Estimates, from a fitted model

# ML-estimated forbidden gap [eV]; ML-estimated thermal conductivity k [W/(m K)]; ML-estimated Young modulus [GPa]
Zn0.1972Ba0.7888Te0.755Sb0.259 1.06, 0.68, 46.2
Li<sub>3</sub>Sc<sub>5</sub>Mo<sub>6</sub>As<sub>2</sub>O<sub>26</sub> 2.27, 2.5, 115
Cu2GeSe2.3S0.7 1.12, 1.3, 70
Cs<sub>6</sub>Ho<sub>21</sub>Te<sub>34</sub>Cl<sub>0.9</sub>F<sub>0.1</sub> 1.22, 0.8, 43.0
Mg<sub>1.5</sub>Ti<sub>0.5</sub>N<sub>2</sub> 2.72, 8, 191
Cu2CdGeS0.12Se3.88 1.27, 1.8, 63
Tl<sub>2</sub>In<sub>2</sub>SiSe<sub>6</sub> 2.00, 0.43, 30.5
zinc metaborate 6.36, 14, 257
OB3 3.00, 45, 345
CsPd<sub>0.1</sub>Sn<sub>0.9</sub>I<sub>3</sub> 1.27, 0.29, 18.3
GeS2O6 5.79, 4.8, 44.8
C<sub>6</sub>H<sub>4</sub>NI<sub>0.85</sub>Cl<sub>0.15</sub> 1.79, 2.6, 13.3
Ca<sub>0.95</sub>Mg<sub>0.05</sub>TiSe<sub>3</sub> 0.38, 0.72, 63
LaAlHg<sub>5</sub>Se<sub>8</sub> 1.34, 0.42, 42.8
CsHf<sub>1.1</sub>W<sub>0.9</sub>O<sub>6</sub> 3.56, 2.0, 142
TeZnO<sub>4</sub> 3.30, 11, 191